A fitted model's guesses for known or invented materials (not simulated directly)

We ran ML-r2SCAN meta-GGA on V_Sr (q = 0) in Sr3Cu2Zn2As4 in P-3m1, No. 164 (Sr-rich) and found that its formation energy before relaxation is 3.10 eV.
We ran ML-r2SCAN meta-GGA on V_Mg (q = 0) in Mg6RhTe2 in P-62m, No. 189 (Mg-rich) and found that its formation energy before relaxation is 0.94 eV.